Learned estimates of DFT results for known or invented materials

We ran ML-r2SCAN+U+rVV10 on Bi2Sb3Te5 (space group Pm, No. 6) and found that its Young's modulus is 35.8 GPa.
We ran ML-r2SCAN on ZrPd5Ge (space group P4/mmm, No. 123) and found that its interband ε2 (1 eV) is 18.6.
When Al2Ga2Cu9Bi2Rh9 (space group P3m1, No. 156) is calculated with ML-r2SCAN, the plasmonic quality −ε1/ε2 at 633 nm is 0.22.
When PtZnSn (space group Pnma) is calculated with ML-r2SCAN, the interband ε2 (1 eV) is 40.7.
When HgMnIr2 (space group P4/mmm) is calculated with ML-r2SCAN, the largest spin moment within a sphere is 3.56 μB.
We ran ML-r2SCAN on MgIrZn2 (space group Cmcm, No. 63) and found that its Young's modulus is 94 GPa.
When Y2SO6(011) (space group P2_12_12_1, No. 19) is calculated with ML-r2SCAN, the filled surface states above valence top is 0.58 eV.
When C10H8Cl2N2OTeV (space group P-1, No. 2) is calculated with ML-r2SCAN+rVV10, the volume is 12.2 Å³/atom.
We ran ML-r2SCAN+rVV10 shifted to the HSE06 gap on SrGa2F6 (space group R3) and found that its onset of direct absorption at 1 per μm is 5.64 eV.
When BaGeF6 (barium hexafluorogermanate) (space group F-43m, No. 216) is calculated with ML-r2SCAN, the Young's modulus is 40.6 GPa.
When NaTmO2 (space group P6_3/mmc, No. 194) is calculated with ML-HSE06 (remark: 4f moments left out), the net moment is 0.000 μB/atom.
When RbY(NH2)4 (space group C2/c, No. 15) is calculated with ML-r2SCAN, the cohesive energy is 3.65 eV/atom.
When Rb3CaCd2F9 (space group P-3m1, No. 164) is calculated with ML-r2SCAN, the hole mass (in the ab plane) is 2.03 m_e.
We ran ML-r2SCAN on Mg2Co3Cu (space group R-3m) and found that its spin polarisation of current is 58 %.
We ran ML-r2SCAN+rVV10 with HSE06 band edges on the SrF2(111)/MgTe(11-20) interface and found that its conduction offset (film less substrate) is 1.16 eV.
When Zr3PtAl3Ge2 (space group P-62m, No. 189) is calculated with ML-r2SCAN, the Poisson ratio is 0.326.